LiHICl [Pm, monoclinic] / ML-HSE06 hybrid DFT / predicted min. direct gap (incl. SOC): 4.7 eV
Pb₂Pt₆Tl₆U₃S₂₄ [Cmc2₁, orthorhombic] / ML-HSE06 hybrid DFT / predicted min. direct gap (incl. SOC): 1.3 eV
ZnMg₇Ca₈Se₈ [Pa3̄, cubic] / ML-GW (G₀W₀@HSE06) / predicted min. direct gap (incl. SOC): 1.8 eV
S₂₄SbI₃ [R3m, rhombohedral] / ML-r2SCAN+rVV10 / predicted min. direct gap (incl. SOC): 2.4 eV
HfH₂₄C₁₆S₂N₁₂O₆ [C2, monoclinic] / ML-HSE06 hybrid DFT / predicted min. direct gap (incl. SOC): 4.2 eV
C8H5FeNO2S [P21/m] / ML-r2SCAN meta-GGA / predicted min. direct gap (incl. SOC): 2.8 eV
Rb5IrO6 [C2/m] / ML-r2SCAN meta-GGA / predicted min. direct gap (incl. SOC): 0.4 eV
Cs4KTcO6 [C2/m] / ML-HSE06 hybrid DFT / predicted min. direct gap (incl. SOC): 2.9 eV
CdTlBrCl₂ [R3̄m, rhombohedral] / ML-HSE06 hybrid DFT / predicted min. direct gap (incl. SOC): 4.1 eV
Sr5Ir2C3F15 [Cm] / ML-HSE06 hybrid DFT / predicted min. direct gap (incl. SOC): 1.6 eV
Bi₄GaV₃Y₂I₂O₁₇ [I4̄, tetragonal] / ML-HSE06 hybrid DFT / predicted min. direct gap (incl. SOC): 2.6 eV
Na2SrPbCl6 [R3] / ML-r2SCAN+rVV10 / predicted min. direct gap (incl. SOC): 4.1 eV
Cu₃TlCa₂ClO₁₀ [P1̄, triclinic] / ML-r2SCAN meta-GGA / predicted min. direct gap (incl. SOC): 0.7 eV
HAuCO₃ [Ibca, orthorhombic] / ML-r2SCAN meta-GGA / predicted min. direct gap (incl. SOC): 1.8 eV
Mg4TeSe2S [P-3m1] / ML-r2SCAN meta-GGA / predicted min. direct gap (incl. SOC): 1.7 eV
Te₄BiS₈N [P1̄, triclinic] / ML-HSE06 hybrid DFT / predicted min. direct gap (incl. SOC): 1.7 eV